Surrogate-model predictions

Ta2C (01-11) [P-3m1] grown on Cu2CdGeTe4 (110) [I-42m] was studied in ML-r²SCAN+rVV10 (remark: this method failed a lab check: work of separation), where its work of separation equals 2.01 J/m². B6O (01-12) [R-3m] grown on La2Sn2O7 (100) [Fd-3m] was studied in ML-r²SCAN+rVV10, where its work of separation equals 1.91 J/m². KErS2 (10-14) [R-3m] grown on SrHCl (001) [P4/nmm] was studied in ML-r²SCAN+rVV10, where its work of separation equals 0.65 J/m². V2GaC (0001) [P63/mmc] grown on Sc2O2S (0001) [P63/mmc] was studied in ML-r²SCAN+rVV10 (remark: this method failed a lab check: work of separation), where its work of separation equals 1.89 J/m². Within ML-r²SCAN+rVV10, R-3m SrCeN2(10-14) on Fm-3m SrCl2(110) is found to have a work of separation of 0.7 J/m². I41md TaP(103) on Fm-3m YH2(111) was studied in ML-r²SCAN+rVV10, where its work of separation equals 2.02 J/m². Within ML-r²SCAN+rVV10, W5Si3 (110) [I4/mcm] grown on W2C (010) [Pbcn] is found to have a work of separation of 4.99 J/m². Ba3P4 (010) [Fdd2] grown on ZrO2 (111) [Fm-3m] was studied in ML-r²SCAN+rVV10, where its work of separation equals 0.73 J/m². Within ML-r²SCAN+rVV10, Ta2Ni (101) [I4/mcm] grown on NdCd (100) [Pm-3m] is found to have a work of separation of 3.58 J/m². ThCl4 (101) [I41/amd] grown on CaO (100) [Fm-3m] was studied in ML-r²SCAN+rVV10, where its work of separation equals 0.31 J/m². Within ML-r²SCAN+rVV10, Pd3Te2 (021) [Cmcm] grown on CrB (021) [Cmcm] is found to have a work of separation of 3.15 J/m². HfGe2 (001) [Cmcm] grown on Xe (111) [Fm-3m] was studied in ML-r²SCAN+rVV10 (remark: this method failed a lab check: work of separation), where its work of separation equals 0.23 J/m². SrPd5 (10-10) [P6/mmm] grown on TaBO4 (110) [I41/amd] was studied in ML-r²SCAN+rVV10 (remark: this method failed a lab check: work of separation), where its work of separation equals 1.5 J/m². SrAg5 (0001) [P6/mmm] grown on BaNb4O6 (001) [P4/mmm] was studied in ML-r²SCAN+rVV10, where its work of separation equals 1.27 J/m². Within ML-r²SCAN+rVV10, Sr (10-11) [P63/mmc] grown on In (110) [I4/mmm] is found to have a work of separation of 1.51 J/m². Within ML-r²SCAN+rVV10, TaNi2 (001) [I4/mmm] grown on MgCl2 (0001) [P-3m1] (remark: this method failed a lab check: work of separation) is found to have a work of separation of 0.4 J/m². Within ML-r²SCAN+rVV10, P21/m MoTe2(001) on P6/mmm Li3N(10-10) (remark: this method failed a lab check: work of separation) is found to have a work of separation of 0.53 J/m². Within ML-r²SCAN+rVV10, IrGe (011) [Pnma] grown on La3TaO7 (001) [Cmcm] (remark: this method failed a lab check: work of separation) is found to have a work of separation of 1.75 J/m². Within ML-r²SCAN+rVV10, Cmcm YGe3(021) on Pm-3m YbHg(100) is found to have a work of separation of 2.32 J/m². CoF2 (100) [P42/mnm] grown on CaP (10-10) [P-62m] was studied in ML-r²SCAN+rVV10, where its work of separation equals 1.98 J/m². TiAlN2 (001) [P4/mmm] [rock salt (100)] grown on CdSnP2 (100) [I-42d] was studied in ML-r²SCAN+rVV10 (remark: this method failed a lab check: work of separation), where its work of separation equals 1.2 J/m². Within ML-r²SCAN+rVV10, ZrB12 (110) [Fm-3m] grown on MgSc2S4 (110) [Fd-3m] (remark: this method failed a lab check: work of separation) is found to have a work of separation of 1.68 J/m². Within ML-r²SCAN+rVV10, Pm-3m ErMg(100) on P4/nmm WO3(001) (remark: this method failed a lab check: work of separation) is found to have a work of separation of 4.49 J/m². LuN (100) [Fm-3m] grown on Bi2MgO6 (100) [P42/mnm] was studied in ML-r²SCAN+rVV10, where its work of separation equals 2.15 J/m².